A fitted model's guesses for materials that may not exist.

Calculations on RhSn5Ga (C2/c) with ML-r2SCAN yield a Drude plasma frequency of 3.85 eV. Calculations on tetragonal Nb2Ni5Pt2Y4 (P4/m) with ML-r2SCAN yield a ΔE_f of -0.54 eV atom⁻¹. With ML-r2SCAN, we obtain for rhombohedral Nb3S8Ta (R-3m) a ΔE_f of -1.17 eV atom⁻¹. Calculations on orthorhombic FGaO (Pnma) with ML-r2SCAN yield a bulk elastic modulus of 98 GPa. With ML-r2SCAN, we obtain for TiCrGaC (P-6m2) a shear modulus of 115 GPa. Calculations on monoclinic Cr7Na14O44Re7V (C2/m) with ML-r2SCAN+U and HSE06 yield a clamped-ion dielectric permittivity ε(∞) of 5.66. Calculations on the Bi2Te3(0001)/Cs2PtCl6(111) heterojunction with ML-r2SCAN+rVV10 with HSE06 band edges yield a valence band offset (Bi2Te3 relative to Cs2PtCl6) of 2.17 eV. Calculations on tetragonal In4Ir (I4/m) with ML-PBEsol yield a shear modulus of 25.4 GPa. With ML-r2SCAN with HSE06's shift, we obtain for non-crystalline (SiO2)0.667(Al2O3)0.333 (remark: a learned potential made the glass; this method failed a lab check) an estimated E_Tauc of 6.28 eV. Calculations on K2RbNa6Bi3F18 (Cc) with ML-r2SCAN yield a shear modulus of 18.3 GPa. With ML-r2SCAN, we obtain for a-Fe70Co17Zn10B3 (remark: a learned potential made the glass; the modulus is about 15% above a fully relaxed glass's) a Young's modulus of elasticity of 140 GPa. Calculations on orthorhombic AlGePt4Sc2 (Amm2) with ML-r2SCAN yield a ΔE_f of -1.14 eV atom⁻¹. Calculations on hexagonal O9Si3SrZr (P-6c2) with ML-HSE06 yield an estimated VBM–CBM gap of 6.51 eV. With ML-HSE06 + spin-orbit coupling, we obtain for In0.125Al0.875P/GaAs0.75P0.25, pseudomorphic on GaAs0.6875Sb0.3125(001) (remark: this method failed a lab check) a conduction band offset (GaAs0.75P0.25 relative to In0.125Al0.875P) of 0.15 eV. Calculations on a substitutional Al impurity at the Cd site in rhombohedral Cd4SeTe3 (R3m) with ML-DD-RSH-CAM (remark: further charges may be stable) yield an acceptor ionization energy (0/-) of 1.99 eV. Calculations on the (10-10) surface of Ba7Pt3 (P63mc) with ML-r2SCAN yield a specific surface energy of 0.37 J m⁻². With ML-r2SCAN, we obtain for cubic GaRhSn (F-43m) an estimated VBM–CBM gap of 0.00 eV. With ML-G0W0 with spin-orbit coupling, we obtain for CsTlRe2Tc2Te9 (P-1) an estimated VBM–CBM gap of 1.13 eV. Calculations on tetragonal InNi12Sc3 (P4/mmm) with ML-r2SCAN yield a Drude plasma frequency of 2.93 eV. With ML-r2SCAN, we obtain for the tetragonal CNdNi2Si2 (001) surface (P4/mmm) a r²SCAN ΔE_ads(C) of 2.40 eV. Calculations on ZrOS(100) contacted by FeCo(110) with ML-r2SCAN+rVV10 with HSE06 band edges (remark: this method failed a lab check) yield an n-SBH of 1.09 eV. With ML-r2SCAN+rVV10, we obtain for N and Se on each other's sites in N2Se3 (R-3m) (charge: 0) a close anti-site pair energy of 2.49 eV. Calculations on Cs2BaCr2O8 (R-3m) with ML-HSE06 yield a clamped-ion dielectric permittivity ε(∞) of 2.98. With ML-r2SCAN+rVV10 with HSE06 band edges, we obtain for Fm-3m PbSe(100) on F-43m BeTe(100) a valence band offset (PbSe relative to BeTe) of -0.19 eV. With ML-r2SCAN, we obtain for triclinic BaMgMoO5 (P-1) a bulk elastic modulus of 59 GPa. With ML-RPBE, we obtain for the (001) surface of Ca4PtGa3 (Pmm2) a RPBE ΔE_ads(*O) of -1.39 eV. With ML-r2SCAN+rVV10, we obtain for amorphous P4Sb7Te89 (remark: a learned potential made the glass) a formation energy of 0.12 eV atom⁻¹. With ML-r2SCAN+rVV10, we obtain for non-crystalline Cu49Al19N32 (ρ = 2.604 g/cm³) (remark: a learned potential made the glass) a Young's modulus of elasticity of 162 GPa. With ML-r2SCAN, we obtain for a single Sc ↔ N site swap in rhombohedral N4O3Sc7 (R-3m) (charge: 0) a close anti-site pair energy of 10.32 eV. With ML-HSE06, we obtain for hexagonal Li5N10ReTi3W3 (P63/mmc) an estimated VBM–CBM gap of 0.29 eV. With ML-r2SCAN+rVV10, we obtain for zinc blende-structured BN(110) with a Bi(0001) overlayer (remark: this method failed a lab check) a W_sep of 0.28 J m⁻². With ML-r2SCAN, we obtain for the (111) surface of Ba2CaMoO6 (Fm-3m) (from the bulk band edges) an ionization energy of 3.30 eV.